Approximate values: calculated results with some random noise added.

The approximate r2SCAN+rVV10 with HSE06 band edges result for the electron barrier of tetragonal MnIr(101) on zircon-type NbBO4(110) (remark: this method failed a lab check: a barrier's change between two metals on one substrate) is 0.60 eV.
Estimated electron barrier for Hf2Si on Ge(110) (approximate r2SCAN with HSE06 band edges): 0.46 eV.
Question: For InGaAs2(001) covered by Co2Si (remark: this method failed a lab check: a barrier's change between two contacts on one III–V crystal; this method failed a lab check: a barrier's change between two nitrides or other such compounds on Si or Ge), what is the electron barrier in approximate r2SCAN with HSE06 band edges? Answer: 0.33 eV.
In this work, the electron barrier for C49 ZrSi2(001) on trigonal BaMg2As2(10-11) (remark: this method failed a lab check: a barrier's change between two metals on one substrate) at the approximate r2SCAN+rVV10 with HSE06 band edges level is 0.77 eV.
Applied to amorphous Be0.5Hf0.5O0.91N0.39 on GaN (remark: a learned potential made the glass; this method failed a lab check: barrier for electrons), approximate r2SCAN with hybrid band edges gives the electron barrier as about 1.38 eV.
In the approximate r2SCAN with hybrid band edges description of a-Y0.8Hf0.2O0.97N0.42 deposited on GaN (remark: a learned potential made the glass; this method failed a lab check: barrier for electrons), the electron barrier is about 1.00 eV.
In approximate r2SCAN with hybrid band edges, the electron barrier associated with a-Mg0.6Hf0.4O1.4 deposited on ML WS2 (remark: a learned potential made the glass; this method failed its lab check) is 2.65 eV.
Entry for Ge(110) covered by Hf5Si3: approximate r2SCAN with HSE06 band edges electron barrier = 0.52 eV.
In the case of a-Ge0.9Mg0.1O1.9 deposited on Ga2AsP (remark: a learned potential made the glass; this method failed its lab check), the electron barrier from approximate r2SCAN with hybrid band edges is about -0.09 eV.
Approximate r2SCAN with hybrid band edges puts the electron barrier for a-Hf0.9Al0.1O1.95 deposited on ML WS2 (remark: a learned potential made the glass; this method failed its lab check) at 1.81 eV.
As for ML PtSe2/graphite (remark: this method failed a lab check: a barrier's change between two contacts, against spectra), the electron barrier with approximate r2SCAN+rVV10 with HSE06 band edges comes out at 0.61 eV.
The approximate r2SCAN with HSE06 band edges number for the electron barrier of TaN on ZnSe(001) (remark: this method failed a lab check: a barrier's change between two contacts on one III–V crystal; this method failed a lab check: a barrier's change between two nitrides or other such compounds on Si or Ge) is 1.60 eV.
Here the electron barrier for monoclinic Pd5B2(100) on hexagonal MoSe2(0001) (remark: this method failed a lab check: a barrier's change between two metals on one substrate) is given by approximate r2SCAN+rVV10 with HSE06 band edges as 0.41 eV.
